These calculated values have been blurred a little, so none is exact

approximate HSE06 run on α-quartz SiO2 (P3221), C on Si's site next to Ge on Si's site finished: (+/0) level relative to the valence band maximum = 0.71 eV
approximate HSE06 run on HfZrO4 (Pc), Si on Hf's site next to a vacancy of Hf, an ordered alloy (remark: the host may rearrange around Si_Hf–v_Hf(0); the host may rearrange around Si_Hf–v_Hf(-1)) finished: (0/-) level relative to the valence band maximum = 1.5 eV
approximate HSE06 run on wurtzite GaN (P63mc), B on Ga's site next to interstitial N finished: (2+/+) level relative to the valence band maximum = 1.12 eV
approximate HSE06 run on cubic zinc sulfide, vacant S site (Va_S) finished: (0/-) level relative to the valence band maximum = 3.2 eV
approximate HSE06 run on 4H-silicon carbide, antisite Si on the C sublattice adjacent to a vacant C site (Si_C–Va_C) (remark: Si_C–v_C can rearrange into a lower defect) finished: (+/0) level relative to the valence band maximum = 1.73 eV
approximate HSE06 run on β-gallium oxide (C2/m), C dopant on an O site adjacent to a Hf dopant on a Ga site (C_O–Hf_Ga) (remark: the host may rearrange around C_O–Hf_Ga(+2)) finished: (2+/+) level relative to the valence band maximum = 1.83 eV
approximate HSE06 run on cubic CaF2 (calcium fluoride) (Fm-3m), Na dopant on a Ca site adjacent to a Na dopant on a Ca site (Na_Ca–Na_Ca) finished: (-/2-) level relative to the valence band maximum = 1.63 eV
approximate HSE06 run on o-hafnium oxide (Pca2_1), Ti dopant on a Hf site adjacent to a H interstitial defect (Ti_Hf–H_i) (remark: some electrons of Ti_Hf–H_i(-6) may be the host's own; Ti_Hf–H_i(-6) may not be converged) finished: (3-/6-) level relative to the valence band maximum = 6.23 eV